Estimates for ideal, clean interfaces

At the estimated r2SCAN+rVV10 level, a film of Co₂MnAl (100) [Fm-3m] on ScPd₃ (111) [Pm-3m] shows a separation work of 3.77 J/m².
At the estimated r2SCAN+rVV10 level, Fm-3m CsF(100) on Cmc21 BaZnF4(010) shows a separation work of 0.46 J/m².
At the estimated r2SCAN+rVV10 level, a film of PdCoO₂ (0001) [R-3m] on MoN (10-11) [P6₃mc] shows a separation work of 4.49 J/m².
At the estimated r2SCAN+rVV10 level, a film of NbC (100) [Fm-3m] on La (110) [Fm-3m] shows a separation work of 2.29 J/m².
At the estimated r2SCAN+rVV10 level, a film of Mo₂N (001) [I4₁/amd] on W (100) [Im-3m] shows a separation work of 4.7 J/m².
According to estimated r2SCAN+rVV10, a film of Th (111) [Fm-3m] on NiAl (110) [Pm-3m] has a separation work of 2.83 J/m².
At the estimated r2SCAN+rVV10 level, a film of ScRh₃ (100) [Pm-3m] on Ag (100) [Fm-3m] shows a separation work of 3.03 J/m².
At the estimated r2SCAN+rVV10 level, Fm-3m RbH(110) on Pnma Sr3SiO(010) shows a separation work of 0.65 J/m².
According to estimated r2SCAN+rVV10, a film of YbHg (110) [Pm-3m] on MgGeN₂ (010) [Pna2₁] (remark: this method failed a lab check: work of separation) has a separation work of 1.62 J/m².
According to estimated r2SCAN+rVV10, a film of TmMg (100) [Pm-3m] on Bi₂Te₂Se (0001) [R-3m] (remark: this method failed a lab check: work of separation) has a separation work of 2.21 J/m².
At the estimated r2SCAN+rVV10 level, I-43d Cu15Si4(110) on Pm-3m NiAl(110) shows a separation work of 3.12 J/m².
At the estimated r2SCAN+rVV10 level, a film of ZrTe₃ (001) [P2₁/m] on ScNiSb (100) [F-43m] (remark: this method failed a lab check: work of separation) shows a separation work of 1.28 J/m².